Estimates from a network trained on simulations for materials that may not exist (not calculations)

[ML-r²SCAN] Ga3Al4AgLa2 (Pmma): percentage of solar radiation absorbed by an opaque slab = 37.2 %
[ML-r2SCAN+U shifted to the HSE06 gap] ScAlNbO6 (P-1): long-wavelength refractive index = 2.11